Surrogate-model predictions

Pm-3m PaIr3(100) on I4/mmm SrGa4(101)
functional: estimated r2SCAN+rVV10
work of separation: 4.08 J/m²

Ti2GaN (0001) [P6_3/mmc] covered by YSi2 (11-20) [P6/mmm]
functional: estimated r2SCAN+rVV10
work of separation: 3.28 J/m²